BaGeTeO6 (P-6c2), Sb on Ge's site; ML-DD-RSH-CAM (remark: further charges may be stable); transition level above valence band (0/-1) 5.97 eV
Ag2 In2 S3 Te1 (C2, monoclinic), S vacancy; ML-DD-RSH-CAM (remark: further charges may be stable); transition level above valence band (0/-1) 1.59 eV
Al1 Cu2 Ga1 S2 Te2 (C2, monoclinic), Te vacancy; ML-DD-RSH-CAM (remark: further charges may be stable); transition level above valence band (0/-1) 1.48 eV
Ba1 Ca1 Sb2 Sr1 (P2₁, monoclinic), Li at the Ca position; ML-hybrid DFT (HSE06) (remark: further charges may be stable); transition level above valence band (0/-1) 0.08 eV
ordered ZnTe₀.₅Se₀.₅ (Cm, monoclinic), Co at the Zn position; ML-hybrid DFT (HSE06) (remark: further charges may be stable); transition level above valence band (0/-1) 1.67 eV
As4 Ge1 Se7 (P3̄m1, trigonal), As vacancy; ML-r2SCAN+rVV10 with HSE06 band edges (remark: further charges may be stable); transition level above valence band (0/-1) 0.01 eV
Ga2 Ni1 Se4 (I4̄, tetragonal), Mn at the Ga position; ML-hybrid DFT (HSE06) (remark: further charges may be stable); transition level above valence band (0/-1) 0.39 eV
Ag1 Ca1 Sb1 Te3 (P2₁/m, monoclinic), Li at the Ca position; ML-DD-RSH-CAM (remark: further charges may be stable); transition level above valence band (0/-1) 0.00 eV
Hf3 O12 Sn1 Sr4 (P1̄, triclinic), N at the O position; ML-r2SCAN with HSE06 band edges (remark: further charges may be stable); transition level above valence band (0/-1) 2.25 eV
ordered In₀.₅Al₀.₅Sb (I4̄2d, tetragonal), Li at the Sb position; ML-r2SCAN with HSE06 band edges (remark: further charges may be stable); transition level above valence band (0/-1) 0.37 eV
Ga4 O7 Sn1 (Pmn2₁, orthorhombic), In at the Sn position; ML-r2SCAN with HSE06 band edges (remark: further charges may be stable); transition level above valence band (0/-1) 2.17 eV
bismuth tantalate (C2/c, monoclinic), Ti at the Ta position; ML-r2SCAN with HSE06 band edges (remark: further charges may be stable); transition level above valence band (0/-1) 0.53 eV
Ca1 O2 Zn1 (Pna2₁, orthorhombic), Ag at the Zn position; ML-r2SCAN with HSE06 band edges (remark: further charges may be stable); transition level above valence band (0/-1) 1.84 eV
La1 Mg2 N4 Nb1 (Pmn2₁, orthorhombic), Ti at the Nb position; ML-hybrid DFT (HSE06) (remark: further charges may be stable); transition level above valence band (0/-1) 0.63 eV
Ag2GaAlSe4 (I-4), Mg on Al's site; ML-hybrid DFT (HSE06) (remark: further charges may be stable); transition level above valence band (0/-1) 0.06 eV
Ag1 Bi1 S8 Y4 (R3m, rhombohedral), Ag vacancy; ML-r2SCAN+rVV10 with HSE06 band edges (remark: further charges may be stable); transition level above valence band (0/-1) 0.20 eV
beryllium selenide (F4̄3m, cubic), N at the Se position; ML-hybrid DFT (HSE06) (remark: further charges may be stable); transition level above valence band (0/-1) 0.16 eV
Ge2 N2 O1 (Cmc2₁, orthorhombic), C at the N position; ML-r2SCAN with HSE06 band edges (remark: further charges may be stable); transition level above valence band (0/-1) 2.57 eV
Ag1 Ga1 S5 Zn3 (P1, triclinic), Mg at the Ga position; ML-r2SCAN with HSE06 band edges (remark: further charges may be stable); transition level above valence band (0/-1) 0.28 eV
Ag3 Au1 Se2 (I4₁32, cubic), In at the Se position; ML-r2SCAN with HSE06 band edges (remark: further charges may be stable); transition level above valence band (0/-1) 0.63 eV
Cu2 Hf1 Se1 Te2 (C2/m, monoclinic), As at the Hf position; ML-DD-RSH-CAM (remark: further charges may be stable); transition level above valence band (0/-1) 0.37 eV
BaS3 (P-421m), P on S's site; ML-hybrid DFT (HSE06) (remark: further charges may be stable); transition level above valence band (0/-1) 1.11 eV
CuMgVO4 (Cmcm), Pt on Mg's site; ML-hybrid DFT (HSE06) (remark: further charges may be stable); transition level above valence band (0/-1) 1.96 eV
Ga2AlN3 (Imm2), Fe on Al's site; ML-r2SCAN with HSE06 band edges (remark: further charges may be stable); transition level above valence band (0/-1) 3.37 eV
Fe2Se3 (C2/c), As on Se's site; ML-hybrid DFT (HSE06) (remark: further charges may be stable); transition level above valence band (0/-1) 0.46 eV
RuPSe (P21/c), Se vacancy; ML-hybrid DFT (HSE06) (remark: further charges may be stable); transition level above valence band (0/-1) 0.51 eV
As3 Ge3 K1 (Pnma, orthorhombic), interstitial Ge; ML-r2SCAN+rVV10 with HSE06 band edges (remark: further charges may be stable); transition level above valence band (0/-1) 0.97 eV
Mg2 S1 Se2 Zn1 (Cmc2₁, orthorhombic), Li at the Mg position; ML-hybrid DFT (HSE06) (remark: further charges may be stable); transition level above valence band (0/-1) 0.61 eV
As4 Ca3 Ga2 (C2/c, monoclinic), Ga on the As site; ML-DD-RSH-CAM (remark: further charges may be stable); transition level above valence band (0/-1) 0.36 eV
Al2 Bi1 Sb1 (I4̄2d, tetragonal), Mg at the Al position; ML-DD-RSH-CAM (remark: further charges may be stable); transition level above valence band (0/-1) 0.01 eV
Ge2 K2 O7 Rb4 (P2₁/c, monoclinic), N at the O position; ML-DD-RSH-CAM (remark: further charges may be stable); transition level above valence band (0/-1) 4.81 eV
Rb2 Re3 Se6 (C2/c, monoclinic), N at the Se position; ML-hybrid DFT (HSE06) (remark: further charges may be stable); transition level above valence band (0/-1) 0.64 eV